Surrogate-model predictions

We ran ML-predicted HSE on the (C_i + Li_i) complex in 4H-carborundum (space group P63mc) and found that its binding energy (C_i (q = 0) + Li_i (q = +1) -> (C_i-Li_i) (q = +1), positive if bound) is 1.03 eV.

When Be on Al's site next to interstitial Na in wurtzite AlN (space group P63mc) is calculated with ML-estimated HSE, the binding energy (neutral defects, positive if bound) is 5.7 eV.

We ran estimated HSE on the (Fe_Hf + Si_Hf) complex in m-hafnium(IV) oxide and found that its binding energy (Fe_Hf (q = 0) + Si_Hf (q = 0) -> (Fe_Hf-Si_Hf) (q = 0), positive if bound) is 0.38 eV.

We ran ML-predicted HSE on the (Cl_N + F_N) complex in wurtzite gallium mononitride (space group P63mc) and found that its binding energy (Cl_N (q = +2) + F_N (q = +2) -> (Cl_N-F_N) (q = +4), positive if bound) is -1.49 eV.